Estimates, from a fitted model

# ML-estimated formation energy [eV atom⁻¹]; ML-estimated thermal conductivity k [W/(m K)]; ML-estimated melting point [kelvins]
CeH4C4O10 [C2/c] is -1.6 2.32 700
CdSbCl5 is -1.1 0.55 530
RbAsH2 is -0.25 2.12 530
InSnTeBr3 is -0.77 0.403 630
Ca0.7Sr0.3Cl2 is -2.8 1.50 990
Ta3Si is -0.35 12.5 2600
Cu51Ti14 is -0.07 27.9 1300
Co3TeS6 is -0.46 4.75 1200
CaAlGeO4F is -3.1 4.39 1800
SbS [Fm-3m] is -0.23 1.30 860
Ag7SbSe6 is -0.17 0.229 930
iridium mononitride is 0.20 83 1900
Cr2Se5O13 is -1.2 2.79 1000
Ta0.1Ti1.9C0.985 [P-3m1] is -0.74 19.2 2400
Y3O2 is -2.5 10.4 2300
Re2Pt [P63/mmc] is -0.17 49.0 2700
Te6Ag17SnCl9 is -0.44 0.201 800
KAlO4 is -1.9 2.41 1000
La2Se2O is -2.9 2.15 1900
Co2FAl is -1.2 20.9 1400
CuNbAl is -0.32 18.3 1600
RbGe7 is -0.06 7.8 810
PrFO is -4.2 4.90 2300
Cu0.92Co2.07S3.6Na0.4 is -0.56 3.19 1200